## CdAg2SbSe4 (I-42m, no. 121)
ML-r2SCAN+rVV10 results
V/N: 28.2 A^3/atom

## Ti3N2C (P63/mmc, no. 194)
ML-r2SCAN results
mass density: 5.21 g/cc

## YRu2RhB2 (Cmmm, no. 65)
ML-r2SCAN results
C44: 111.2 GPa

## CrSn5 (R-3c, no. 167)
ML-r2SCAN results
Curie–Weiss temperature: -44 K